Estimates from a network trained on simulations for known or invented materials (not first-principles results)

According to ML-r²SCAN, Mo9Se11 in R3m has an imaginary part of the interband dielectric function at 5 eV of 9.7.

At the ML-r²SCAN level, ordered Mg0.5Cd0.5SbF5 in Pm, monoclinic shows an E_coh with spin-orbit coupling of 3.89 eV atom⁻¹.

According to ML-r²SCAN+rVV10 with HSE06 band edges, an Ag vacancy in Ag3Cs3As2 in R-3m, rhombohedral (in the growth that favours it most) (remark: further charges may be stable) has a formation energy E_f of the defect with charge -1 for a Fermi level at the top of the valence band of 2.14 eV.

At the ML-r²SCAN+rVV10 level, BaCu2SiSe3S in P1 shows a predicted V(∂Eg^dir/∂V) of 0.71 eV.

According to ML-r²SCAN, the (11-26) surface of Mn3CrSb6 in R-3 has a direction-averaged surface stress (tensile positive) of 0.39 N/m.

According to ML-r²SCAN, SrSiTeO6 in P312, trigonal has an infrared intensity sum of 6296 km/mol.

At the ML-r²SCAN level, ZrMnIr2 in P4/mmm shows a K/G of 2.22.

At the ML-r²SCAN level, TaO5P in Cc, monoclinic shows a sub-bandgap reflectance of 0.091.